Output of a DFT surrogate for real and hypothetical materials (not calculations)

According to ML-r2SCAN+rVV10 with HSE06 band edges, ML MoSe2 contacted by HfN(100) (remark: this method failed a lab check) has a φBn of 0.45 eV.
At the ML-r2SCAN+rVV10 with HSE06 band edges level, ML HfS2 contacted by Mg(10-10) (remark: this method failed a lab check) shows a φBn of 0.25 eV.
According to ML-r2SCAN+rVV10 with HSE06 band edges, monolayer Bi2Se3 on Ti3C2Cl2 (remark: this method failed a lab check) has a φBn of -0.62 eV.
According to ML-r2SCAN+rVV10 with HSE06 band edges, ML GaS contacted by Ta2Se (remark: this method failed a lab check) has a φBn of 0.37 eV.
According to ML-r2SCAN+rVV10 with HSE06 band edges, ML MoTe2 contacted by TaS2 (remark: this method failed a lab check) has a φBn of 1.43 eV.
At the ML-r2SCAN+rVV10 with HSE06 band edges level, ML GaTe contacted by As(01-12) (remark: this method failed a lab check) shows a φBn of 0.82 eV.
According to ML-r2SCAN+rVV10 with HSE06 band edges, ML ZrNCl contacted by Ga(010) (remark: this method failed a lab check) has a φBn of 0.23 eV.
According to ML-r2SCAN+rVV10 with HSE06 band edges, ML MoSSe (Se side down) contacted by Fe(110) (remark: this method failed a lab check) has a φBn of 0.91 eV.
According to ML-r2SCAN+rVV10 with HSE06 band edges, ML WS2 contacted by TaC(100) (remark: this method failed a lab check) has a φBn of 0.22 eV.
According to ML-r2SCAN+rVV10 with HSE06 band edges, monolayer WS2 on ZrSiSe (remark: this method failed a lab check) has a φBn of 1.16 eV.
According to ML-r2SCAN+rVV10 with HSE06 band edges, ML BiOCl contacted by Sn(100) (remark: this method failed a lab check) has a φBn of -0.23 eV.
According to ML-r2SCAN+rVV10 with HSE06 band edges, monolayer SnO on Sb(0001) (remark: this method failed a lab check) has a φBn of 1.86 eV.
According to ML-r2SCAN+rVV10 with HSE06 band edges, monolayer h-BN on TiN(110) (remark: this method failed a lab check) has a φBn of 1.42 eV.
According to ML-r2SCAN+rVV10 with HSE06 band edges, ML Sb2Te3 contacted by Cd(10-10) (remark: this method failed a lab check) has a φBn of -0.24 eV.
At the ML-r2SCAN+rVV10 with HSE06 band edges level, monolayer h-BN on Ru(10-10) (remark: this method failed a lab check) shows a φBn of 2.38 eV.
At the ML-r2SCAN+rVV10 with HSE06 band edges level, ML arsenene contacted by Pd(110) (remark: this method failed a lab check) shows a φBn of 0.98 eV.